Surrogate-model predictions

Pnma SnSe(100) on P-62m CaAgAs(10-10) | ML-r2SCAN+rVV10 | ideal work of separation: 0.9 J/m2
Os(0001)/LaGaO3(100) (orthorhombic perovskite structure) | ML-r2SCAN+rVV10 (remark: this method failed a lab check: a work of adhesion's change between two substrates) | ideal work of separation: 1.6 J/m2